Predictions of a model fitted to DFT (not first-principles results)

compound & symmetry & system & functional & remark & result \\
\hline
Ti$_6$InSe (titanium indium selenide) & F4$_1$32, no. 210 & - & ML-r2SCAN & - & cohesive energy 4.51 eV/atom \\
TiRuGa intermetallic & Cmcm, no. 63 & - & ML-r2SCAN & - & imaginary part of the dielectric constant at a wavelength of 633 nm 21.4 \\
Mn$_3$Sr$_2$RuO$_6$ (manganese strontium ruthenium oxide) & C2/m, no. 12 & - & ML-r²SCAN shifted to the HSE06 gap & - & maximum theoretical PV efficiency for a 0.5-micrometer-thick absorber (direct absorption only) 17.8 % \\
CdUB2O7 & Pbcm & - & ML-r2SCAN & - & A$_U$ 3.3 \\
CaVO4 & C2 & - & ML-r²SCAN+U shifted to the HSE06 gap & - & static electronic birefringence 0.228 \\
C$_6$H$_9$At$_3$O$_3$ & P2$_1$, no. 4 & - & ML-r²SCAN+rVV10 shifted to the HSE06 gap & - & α$_{dir}$(589 nm) 0.0 per μm \\
YSiTe$_3$ & R$\bar{3}$, no. 148 & - & ML-HSE06 & - & predicted lowest direct bandgap 1.86 eV \\
La$_2$MnFeAu intermetallic & Immm, no. 71 & - & ML-r2SCAN & - & spectral reflectance R(λ) at 550 nm 55.1 % \\
MgNi$_5$Sb (magnesium nickel antimonide) & P4/mmm, no. 123 & - & ML-r2SCAN & - & imaginary part of the dielectric constant at a wavelength of 633 nm 20.5 \\
amorphous B32Al30Si29Zr9 oxide & - & - & ML-r²SCAN with HSE06's shift & a learned potential made the glass; this method failed a lab check & n(633 nm) 1.580 \\
Ba$_6$PdTe$_3$ (barium palladium telluride) & P$\bar{3}$m1, no. 164 & - & ML-r²SCAN+rVV10 & - & light transmittance τ$_v$ of a 10 nm layer 75.2 % \\
Sc$_2$ZrWO$_8$ (scandium zirconium tungsten oxide) & Cmmm, no. 65 & (130) facet & ML-r2SCAN & - & offset of occupied surface levels above the VB edge 0.241 eV \\